Estimated by a model fitted to DFT

estimated HSE06 gives the Nb_Si-Si_Hf complex in hafnon, HfSiO4 a binding energy (positive if they attract) (Fermi level at the conduction band's bottom) of 0.68 eV.